Calculated results with some random noise added

Calculations on In on Ga's site next to a vacancy of O in monoclinic Ga2O3 with approximate HSE06 yield a distance of the +2/0 level below the conduction band of 1.3 eV.